# Output of a DFT surrogate for possibly hypothetical materials

When LiMnNi<sub>7</sub>Sn<sub>7</sub>F<sub>31</sub> [P-1, No. 2] is calculated with ML-r2SCAN+U, the effective mass of electrons is 3.7 m₀.

When the InAs<sub>1−x</sub>P<sub>x</sub> (x = 0.875)/AlAs<sub>1−x</sub>Sb<sub>x</sub> (x = 0.75) heterojunction on a (001) In<sub>0.25</sub>Al<sub>0.75</sub>As substrate is calculated with ML-HSE06 + SOC (remark: this method failed a lab check), the E<sub>c</sub>(AlAs<sub>0.25</sub>Sb<sub>0.75</sub>) - E<sub>c</sub>(InAs<sub>0.125</sub>P<sub>0.875</sub>) is 0.48 eV.

When the neutral Va<sub>Po</sub> defect in Y<sub>2</sub>MoPo<sub>3</sub>O<sub>12</sub> [Pnma, No. 62] (under polonium-rich conditions) is calculated with ML-r2SCAN+rVV10, the E<sub>f</sub> is 5.96 eV.

When the In<sub>0.7</sub>Al<sub>0.3</sub>O<sub>1.5</sub>/In<sub>2</sub>AsP insulator-semiconductor interface is calculated with ML-r2SCAN with hybrid band edges (remark: a learned potential made the glass; this method failed a lab check), the conduction-edge offset (barrier for electrons) is 0.29 eV.

We ran ML-r2SCAN on the neutral Va<sub>N</sub> defect in ZnInHfN<sub>3</sub> [Cmc2<sub>1</sub>, No. 36] (under nitrogen-rich conditions) and found that its E<sub>f</sub> is 2.02 eV.

When ZnPt<sub>3</sub>O<sub>6</sub> [Cmmm, No. 65] (T = 300 K) is calculated with ML-r2SCAN+U, the isotopically pure κ<sub>ph</sub> is 22.7 W m-1 K-1.

We ran ML-r2SCAN on Mg<sub>4</sub>Nb<sub>4</sub>Zn<sub>4</sub>PbO<sub>19</sub> [P-1, No. 2] and found that its electronic contribution to the dielectric constant from r2SCAN is 4.49.

We ran an ML model of a dielectric-dependent hybrid + SOC on the PbTiO<sub>3</sub>/Sr<sub>x</sub>Ca<sub>1−x</sub>HfO<sub>3</sub> (x = 0.5) heterojunction on a (001) LaAlO<sub>3</sub> substrate (remark: this method failed a lab check) and found that its E<sub>c</sub>(Sr<sub>0.5</sub>Ca<sub>0.5</sub>HfO<sub>3</sub>) - E<sub>c</sub>(PbTiO<sub>3</sub>) is 2.51 eV.

When amorphous SiO<sub>2</sub>/HfO<sub>2</sub> with a mixed-oxide dipole layer (50% Tb, 50% Na) is calculated with ML-r2SCAN (remark: a learned potential made the glass; this method failed a lab check; the HfO2 is largely crystalline), the ΔVt is -1.086 V.

When BaMgAgAl [R3m, No. 160] is calculated with ML-r2SCAN, the G is 17.1 GPa.

We ran ML-r2SCAN on Sr<sub>2</sub>CdZnO<sub>2</sub>Se<sub>2</sub>(10-11) surface [P3m1, No. 156] and found that its E<sub>surf</sub> is 0.64 J/m^2.

We ran ML-r2SCAN on CsMo<sub>3</sub>S<sub>3</sub> [P6<sub>3</sub>/m, No. 176] and found that its B<sub>0</sub> is 34.8 GPa.

When the H<sub>i</sub> defect in MgZrIrIn [F-43m, No. 216] (optimal growth conditions for forming the defect) is calculated with ML-r2SCAN with HSE06 band edges (remark: further charges may be stable), the E<sub>form</sub> (E<sub>F</sub> at midgap) is 1.36 eV.

When Lu<sub>2</sub>SnO<sub>5</sub> [C2/c, No. 15] is calculated with ML-r2SCAN, the α<sub>V</sub>/3 at 300 K is 5.0 10⁻⁶/K.

When Si0.94Mg0.06O1.48N0.3 glass is calculated with ML-r2SCAN (remark: a learned potential made the glass), the static relative permittivity is 4.84.

When the RhTe<sub>2</sub>/1L-phosphorene contact is calculated with ML-r2SCAN+rVV10, the unrelaxed interfacial cleavage energy is 0.34 J/m^2.

When the Va<sub>P</sub> defect in NaSi<sub>2</sub>P<sub>3</sub> [C2/c, No. 15] (optimal growth conditions for forming the defect) is calculated with ML-r2SCAN with HSE06 band edges (remark: further charges may be stable), the E<sub>form</sub> (E<sub>F</sub> at midgap) is 1.68 eV.

When the (101) surface of ZrRh [P4/nmm] is calculated with ML-r2SCAN, the E<sub>surf</sub> is 1.76 J/m^2.

We ran ML-r2SCAN on Na<sub>2</sub>Mg<sub>2</sub>CdHgS<sub>7</sub> [P4/mmm, No. 123] and found that its static k value is 13.0.

When the Va<sub>La</sub> defect in Rb<sub>2</sub>La<sub>5</sub>PaTiAlSe<sub>13</sub> [P6<sub>3</sub>, No. 173] (optimal growth conditions for forming the defect) is calculated with ML-r2SCAN+rVV10 with HSE06 band edges (remark: further charges may be stable), the E<sub>form</sub> (E<sub>F</sub> at midgap) is 0.80 eV.

When Ti<sub>2</sub>Si<sub>3</sub>Sn<sub>2</sub>S<sub>4</sub> [Cmcm, No. 63] is calculated with ML-r2SCAN+rVV10, the formation energy per atom is -0.78 eV per atom.

When the P<sub>S</sub> defect in NaScS<sub>2</sub> [R-3m, No. 166] is calculated with an ML model of the study of a defect (r2SCAN+rVV10, against HSE06's band edges, with one trapped carrier's self-interaction removed) (remark: further charges may be stable), the E<sub>form</sub> (mid-gap Fermi level, growth conditions favoring the defect) is 1.26 eV.

When CoRhAs [P4/nmm, No. 129] is calculated with ML-r2SCAN, the free-carrier plasma frequency is 2.83 eV.

When KLiMgSbP [P4/nmm, No. 129] is calculated with ML-r2SCAN, the B<sub>0</sub> is 30.7 GPa.

When the Ta<sub>2</sub>C(01-11)/Si(111) interface, fit 4 is calculated with ML-r2SCAN+rVV10 (remark: this method failed a lab check), the ideal work of separation is 3.16 J/m^2.

When Rb<sub>2</sub>ZnH<sub>4</sub> [Pnma, No. 62] is calculated with ML-r2SCAN, the ion-clamped dielectric constant is 2.85.

We ran ML-r2SCAN with HSE06 band edges on PdCu<sub>3</sub> in contact with AlGaAs<sub>2</sub>(001) (remark: this method failed a lab check) and found that its n-type Schottky barrier is 0.95 eV.

We ran an ML model of a dielectric-dependent hybrid + SOC on La0.5Bi0.5InO3/PbSnO3 on KNbO3(001) (remark: this method failed a lab check) and found that its E<sub>v</sub>(La<sub>0.5</sub>Bi<sub>0.5</sub>InO<sub>3</sub>) - E<sub>v</sub>(PbSnO<sub>3</sub>) is 0.28 eV.

We ran ML-r2SCAN+rVV10 on the Ti<sub>2</sub>GaN(0001)/PtAl(100) interface (remark: this method failed a lab check) and found that its ideal work of separation is 4.03 J/m^2.

We ran ML-RPBE on Zr<sub>2</sub>Tl<sub>2</sub>Ag<sub>2</sub>Te<sub>6</sub>Pd<sub>5</sub>(0001) surface [R-3m, No. 166] and found that its DFT-RPBE adsorption energy E<sub>ads</sub> of H is 0.45 eV.

We ran ML-DD-r2SCANH on MgSi<sub>3</sub>I<sub>7</sub> [Cm, No. 8] and found that its predicted band-gap energy is 2.21 eV.

We ran ML-r2SCAN+rVV10 on (ZrO<sub>2</sub>)<sub>0.372</sub>(ZnO)<sub>0.298</sub>(SnO<sub>2</sub>)<sub>0.266</sub>(In<sub>2</sub>O<sub>3</sub>)<sub>0.064</sub> glass (remark: a learned potential made the glass) and found that its energy of formation from the elements is -2.46 eV per atom.